A fitted model's guesses for known or invented materials (not simulated directly)

With ML-GGA-PBEsol, we obtain for the (100) As₁₄S₅ surface (Pnma, orthorhombic) a surface formation energy of 0.13 J/m2. Calculations on KLiBeF₄ (P6₃, hexagonal) with ML-r2SCAN meta-GGA yield a conduction-band effective mass of 0.66 m_e. With ML-r2SCAN with HSE06 band edges, we obtain for Zr(La) in La₅PaB₆O₁₉ (Cc, monoclinic) (remark: further charges may be stable) a transition level ε(+/0) measured from the VBM of 3.85 eV. With an ML model of a dielectric-dependent hybrid+SOC, we obtain for Ba0.5Pb0.5Hf0.25Ti0.75O3/AgSbO3 on K0.5Ag0.5Ta0.25Nb0.75O3(001) (remark: this method failed a lab check) a VBO (first layer relative to the second layer) of 0.15 eV. With an ML model of the study of a defect (r2SCAN, against HSE06's band edges), we obtain for interstitial H in HfMo2O8 (R-3) (remark: further charges may be stable) a defect formation enthalpy at mid-gap EF under the growth conditions most favourable to the defect of -0.22 eV. With an ML model of a dielectric-dependent hybrid+SOC, we obtain for the junction between β-In₀.₅Ga₁.₅O₃ and β-Al₀.₅Ga₁.₅O₃ (substrate: β-Al₀.₂₅In₀.₂₅Ga₁.₅O₃(010)) (remark: this method failed a lab check) a VBO (first layer relative to the second layer) of -0.05 eV. With ML-r2SCAN meta-GGA, we obtain for Li₁₀B₁₄O₂₅Br₂ (F23, cubic) a high-frequency dielectric constant of 2.82. Calculations on amorphous 88.9HfO₂–11.1Lu₂O₃ (mol%) with ML-r2SCAN+rVV10 (remark: a learned potential made the glass) yield a ΔEf of -3.75 eV per atom. Calculations on PbBe3Al2O7 (P63mc) with ML-PBEsol+U yield an εs of 19.5. With ML-r2SCAN with hybrid band edges, we obtain for the interface between amorphous P₀.₆B₀.₄O₂.₁ and 4H-SiC (remark: a learned potential made the glass; this method failed a lab check) a ΔEc (barrier for electrons) of 4.61 eV. Calculations on the interface between Nb₃Pt and AlAs (001) with ML-r2SCAN with HSE06 band edges (remark: this method failed a lab check) yield an Ec − EF at the interface of 0.80 eV. With ML-r2SCAN meta-GGA, we obtain for the amorphous ZrO₂–W₃Tl interface (remark: a learned potential made the glass; this method failed a lab check) an EWF of 4.16 eV.